Surrogate-model predictions

With surrogate HSE06, we obtain for a complex of a Mn_Y substitution and a H atom at an interstitial site in cubic Y2O3 (space group Ia-3) a binding energy evaluated at the conduction band's bottom of -0.46 eV. With ML-estimated HSE06, we obtain for B on the Si site next to W on the Hf site in hafnon, HfSiO4 a binding energy for B_Si(0) + W_Hf(+2) → B_Si–W_Hf(+2) of 0.19 eV. With estimated HSE06, we obtain for an Ag atom occupying a Hf site paired with a Be interstitial in polar orthorhombic HfO2 a binding energy for all-neutral constituents of 7.7 eV. Calculations on interstitial Cu as a nearest neighbour of C at an interstitial site in diamond cubic Si with estimated HSE06 yield an energy gain upon C_i(0) + Cu_i(+1) → C_i–Cu_i(+1) of 0.81 eV. With surrogate HSE06, we obtain for Hf on La's site next to Re on La's site in hexagonal La2O3 (space group P-3m1) (remark: shallow levels aren't counted) a transition level above valence band (+1/0) of 4.36 eV. With ML-predicted HSE06, we obtain for Pt in interstitial configuration, q = +2 in ZrSiO4 (space group I41/amd) (zircon-type) a migration barrier of 1.18 eV. Calculations on P on Ga's site next to Zn on Ga's site in β-Ga2O3 with surrogate HSE06 yield an energy lowering upon pairing, P_Ga(0) + Zn_Ga(-1) → P_Ga–Zn_Ga(-1) of 0.22 eV. With estimated HSE06, we obtain for an extra, interstitial Be atom beside an As_Ge substitution in rutile GeO2 a binding energy (positive if they attract) (between neutral defects) of 2.19 eV. Calculations on Mg on Cu's site next to interstitial N in Cu2O (space group Pn-3m) with ML-predicted HSE06 yield a fixed-charge binding energy for Mg_Cu(+1) + N_i(0) → Mg_Cu–N_i(+1) of 0.76 eV. Calculations on the Cu interstitial, q = 0 in tetragonal ZrO2 with ML-estimated r2SCAN yield a migration barrier of 1.38 eV. With ML-predicted r2SCAN, we obtain for Ru substituting Si and migrating via a Si vacancy in C54 TiSi2 a kinetic barrier to long-range diffusion of 1.46 eV. With ML-predicted HSE06, we obtain for the Sc_Si substitutional defect directly beside a single Ag atom replacing C in 4H-SiC (remark: shallow levels aren't counted) a -1/-2 ionization level above the VBM of 1.99 eV.